{"formula": "PtZn/4H-SiC(0001)", "xc": "ML-r²SCAN with HSE06 band edges", "remark": "this method failed a lab check", "φBn [eV]": 1.83}
{"formula": "ZrNi2Ga/Si(111), with segregated Be", "xc": "ML-r²SCAN with HSE06 band edges", "remark": "this method failed a lab check", "φBn [eV]": 0.41}
{"formula": "V2AlC/Ge(100)", "xc": "ML-r²SCAN with HSE06 band edges", "remark": "this method failed a lab check", "φBn [eV]": 0.52}
{"formula": "NbPt2/AlAs(001)", "xc": "ML-r²SCAN with HSE06 band edges", "remark": "this method failed a lab check", "φBn [eV]": 0.92}
{"formula": "Co5Ge3/Si(100), with segregated La", "xc": "ML-r²SCAN with HSE06 band edges", "remark": "this method failed a lab check", "φBn [eV]": 0.34}
{"formula": "TiPdGe on InGaP2(110)", "xc": "ML-r²SCAN with HSE06 band edges", "remark": "this method failed a lab check", "φBn [eV]": 0.75}
{"formula": "HfSn on GaN(10-10)", "xc": "ML-r²SCAN with HSE06 band edges", "remark": "this method failed a lab check", "φBn [eV]": 0.50}
{"formula": "ScPd2Ga on 4H-SiC(0001)", "xc": "ML-r²SCAN with HSE06 band edges", "remark": "this method failed a lab check", "φBn [eV]": 1.48}
{"formula": "NbCr2/CdZnTe2(001)", "xc": "ML-r²SCAN with HSE06 band edges", "remark": "this method failed a lab check", "φBn [eV]": 0.78}
{"formula": "Pd2B on CdTe(001)", "xc": "ML-r²SCAN with HSE06 band edges", "remark": "this method failed a lab check", "φBn [eV]": 0.43}
{"formula": "HfPd3/Ga2AsP(001)", "xc": "ML-r²SCAN with HSE06 band edges", "remark": "this method failed a lab check", "φBn [eV]": 1.09}
{"formula": "α-FeSi2/c-BN(110)", "xc": "ML-r²SCAN with HSE06 band edges", "remark": "this method failed a lab check", "φBn [eV]": 2.94}
{"formula": "AuSb2 on Ga2AsSb(001)", "xc": "ML-r²SCAN with HSE06 band edges", "remark": "this method failed a lab check", "φBn [eV]": 0.23}
{"formula": "Mo3Ga/O-terminated diamond(110)", "xc": "ML-r²SCAN with HSE06 band edges", "remark": "this method failed a lab check", "φBn [eV]": 3.41}
{"formula": "HfMo2 on Si(001), with segregated N", "xc": "ML-r²SCAN with HSE06 band edges", "remark": "this method failed a lab check", "φBn [eV]": 0.33}
{"formula": "La5Si3/3C-SiC(100)", "xc": "ML-r²SCAN with HSE06 band edges", "remark": "this method failed a lab check", "φBn [eV]": 0.42}
{"formula": "PdBi2/Si(111), with segregated Ti", "xc": "ML-r²SCAN with HSE06 band edges", "remark": "this method failed a lab check", "φBn [eV]": 0.49}
{"formula": "VPt2/AlAs(001)", "xc": "ML-r²SCAN with HSE06 band edges", "remark": "this method failed a lab check", "φBn [eV]": 0.96}
{"formula": "ScNi2Ga/InGaAs2(001)", "xc": "ML-r²SCAN with HSE06 band edges", "remark": "this method failed a lab check", "φBn [eV]": -0.34}
{"formula": "V3Sn/4H-SiC(000-1)", "xc": "ML-r²SCAN with HSE06 band edges", "remark": "this method failed a lab check", "φBn [eV]": 1.39}
{"formula": "ZrW2/Si(100), with segregated Zr", "xc": "ML-r²SCAN with HSE06 band edges", "remark": "this method failed a lab check", "φBn [eV]": 0.30}
{"formula": "NiAs2 on c-BN(001)", "xc": "ML-r²SCAN with HSE06 band edges", "remark": "this method failed a lab check", "φBn [eV]": 3.11}
{"formula": "PdSn4/ZnS(110)", "xc": "ML-r²SCAN with HSE06 band edges", "remark": "this method failed a lab check", "φBn [eV]": 1.48}
{"formula": "La3In/ZnSe(001)", "xc": "ML-r²SCAN with HSE06 band edges", "remark": "this method failed a lab check", "φBn [eV]": 0.24}
{"formula": "ScPt/InAlAs2(001)", "xc": "ML-r²SCAN with HSE06 band edges", "remark": "this method failed a lab check", "φBn [eV]": 0.36}
{"formula": "α-FeSi2 on InAlAs2(001)", "xc": "ML-r²SCAN with HSE06 band edges", "remark": "this method failed a lab check", "φBn [eV]": 0.60}
{"formula": "Zr2Ga/diamond(100)", "xc": "ML-r²SCAN with HSE06 band edges", "remark": "this method failed a lab check", "φBn [eV]": 3.94}
{"formula": "YIr2/AlN(10-10)", "xc": "ML-r²SCAN with HSE06 band edges", "remark": "this method failed a lab check", "φBn [eV]": 3.14}
{"formula": "Re2P on Ge(111)", "xc": "ML-r²SCAN with HSE06 band edges", "remark": "this method failed a lab check", "φBn [eV]": 0.61}
{"formula": "VNi2Ga/ZnS(001)", "xc": "ML-r²SCAN with HSE06 band edges", "remark": "this method failed a lab check", "φBn [eV]": 1.21}
{"formula": "RuGa/InGaP2(001)", "xc": "ML-r²SCAN with HSE06 band edges", "remark": "this method failed a lab check", "φBn [eV]": 0.89}
{"formula": "Hf3Ge2/Si(100)", "xc": "ML-r²SCAN with HSE06 band edges", "remark": "this method failed a lab check", "φBn [eV]": 0.26}